Compound, Symmetry, Case, Method, Remark, Result
Pt(100) contact to single-layer InSe, -, -, ML-r²SCAN+rVV10 with HSE06 band edges, this method failed a lab check, n-type Schottky barrier 0.6 eV
orthorhombic Sr3Ga2Ge2, Immm, -, ML-r²SCAN, -, Drude plasma energy ħΩ_p 2.4 eV
amorphous Hf93Si7 oxide, -, -, ML-r²SCAN, a learned potential made the glass, static relative permittivity ε_r 18
trigonal Sr6N3H2Br, P-3m1, -, ML-r²SCAN, -, predicted band-gap energy 2.2 eV
ZnO(0001)/ScNi2Ga interface, -, -, ML-r²SCAN with HSE06 band edges, this method failed a lab check, n-type Schottky barrier -0.8 eV
tetragonal Ga2CO, I-42d, (211) slab, ML-r²SCAN, -, γ_surf 1.6 J/m²
monoclinic SrPb3Sn2Se6, C2/m, -, ML-HSE, -, high-frequency dielectric constant ε_∞ 15
crystalline V3CuC4 on top of Al2O3, -, -, ML-r²SCAN, a learned potential made the glass, unrelaxed W_sep 1.0 J/m²